# Predictions of a model fitted to DFT (not calculations)

Within ML-HSE06, the (112) surface of BaWO4 (I41/a) (from the bulk band edges) is found to have an ionization energy of 8.28 eV.
largely disordered Pt3Mo on amorphous ZrO2 with 7 O/nm² between them was studied in ML-r²SCAN (remark: a learned potential made the glass; this method failed a lab check), where its effective work function equals 5.66 eV.
A (110)-oriented surface of triclinic SSn8Te7 (No. 2) (from the bulk band edges) was studied in ML-r²SCAN+rVV10, where its ionization energy equals 4.40 eV.
Within ML-r²SCAN+rVV10 with HSE06 band edges, monolayer GeS on MoSi2(110) (remark: this method failed a lab check) is found to have an electron barrier of 0.89 eV.
In0.75Ga0.25P/In0.125Ga0.875As0.125Sb0.875 on GaAs(001) was studied in ML-HSE06 + spin-orbit coupling (remark: this method failed a lab check), where its hole barrier from the first layer into the second equals -1.42 eV.
The (011) surface of Na2Zr2O5 (Pnna) was studied in ML-r²SCAN, where its ionization energy equals 5.11 eV.
N on O's site in Sc2O3 (Ia-3) was studied in ML-r²SCAN with HSE06 band edges (remark: further charges may be stable), where its transition level above valence band (0/-1) equals 2.16 eV.
amorphous Al2O3 with a crystalline TaZrC2 metal gate, interfacial oxygen 2 nm⁻² was studied in ML-r²SCAN (remark: a learned potential made the glass; this method failed a lab check), where its effective work function equals 5.33 eV.
the KTaO3/AgTaO3 interface, pseudomorphic on GdScO3(001) was studied in an ML model of a dielectric-dependent hybrid + spin-orbit coupling (remark: this method failed a lab check), where its hole barrier from the first layer into the second equals -0.68 eV.
Nd3V6GaPb3Au4 (P63/mmc) was studied in ML-r²SCAN, where its plasma frequency equals 1.57 eV.
monoclinic AlCa2FeO6 (No. 14) was studied in ML-r²SCAN+rVV10, where its shear modulus equals 112 GPa.
Within ML-r²SCAN+rVV10, amorphous tin aluminum zirconium gallium oxide (Al/(Sn+Al+Zr+Ga) = 0.31, Zr/(Sn+Al+Zr+Ga) = 0.09, Ga/(Sn+Al+Zr+Ga) = 0.04) (remark: a learned potential made the glass) is found to have a Young's modulus of 142 GPa.
Within ML-r²SCAN+rVV10, BaLaAuSe2S (Cmcm) is found to have a formation energy of -1.83 eV/atom.
Within ML-r²SCAN, YIn3/diamond(110) is found to have an interface energy of 3.93 J/m².
PbI2 monolayer supported on Ru(10-10) was studied in ML-r²SCAN+rVV10 with HSE06 band edges (remark: this method failed a lab check), where its electron barrier equals 0.20 eV.
Within ML-r²SCAN, tetragonal BaCuSn3 (No. 107) is found to have a plasma frequency of 4.74 eV.
Within ML-r²SCAN+rVV10 with HSE06 band edges, BiOCl monolayer supported on Cd(10-10) (remark: this method failed a lab check) is found to have an electron barrier of -0.29 eV.
Within ML-r²SCAN, Be in an hcp Co matrix (T = 700 K) is found to have a free energy of segregation to grain boundaries of -0.28 eV.
monoclinic MgO4SiTl2 (No. 7) was studied in ML-r²SCAN+U, where its estimated band gap equals 2.90 eV.
amorphous Te-As-Si (12 at.% As and 7 at.% Si, balance Te) was studied in ML-HSE06 (remark: a learned potential made the glass), where its estimated gap without tail states equals 1.27 eV.
a film of Rh(001) on CaF2(111) was studied in ML-r²SCAN+rVV10 with HSE06 band edges, where its electron barrier equals 4.17 eV.
Fe on Y's site in CaY4Mg3Ag4As8 (Fdd2) was studied in ML-HSE06 (remark: further charges may be stable), where its transition level above valence band (0/-1) equals 0.01 eV.
The B_Ni + Ni_B antisite pair in hexagonal B3Ni7 (No. 186) (charge: 0) was studied in ML-r²SCAN, where its energy to exchange two nearby atoms equals 2.64 eV.
CaZr on amorphous HfO2 was studied in ML-r²SCAN (remark: a learned potential made the glass; this method failed a lab check), where its effective work function equals 3.26 eV.
The (0001) surface of Li2ZnO2 (P-3m1) was studied in ML-r²SCAN, where its ionization energy equals 3.89 eV.
HfGe2/CdS(0001) was studied in ML-r²SCAN, where its interface energy equals -0.78 J/m².
Within ML-r²SCAN, CuS2/O-terminated diamond(111) is found to have an interface energy of -2.04 J/m².
A (11-20)-oriented surface of rhombohedral Fe8YZr3 (No. 160) was studied in ML-r²SCAN, where its work function equals 3.80 eV.
Within ML-HSE06, a (100)-oriented surface of monoclinic InO8RbS2 (No. 14) (from the bulk band edges) is found to have an ionization energy of 9.19 eV.
orthorhombic Cr3O8Zn (No. 45) was studied in ML-r²SCAN+U and HSE06, where its static dielectric constant equals 9.9.
cubic O3RaTi (No. 221) was studied in ML-r²SCAN, where its static dielectric constant equals 137.
Within ML-r²SCAN+rVV10, the cubic FeCo(110)/Mn5Si3-type Y5Si3(10-10) interface (remark: this method failed a lab check) is found to have a work of separation of 3.23 J/m².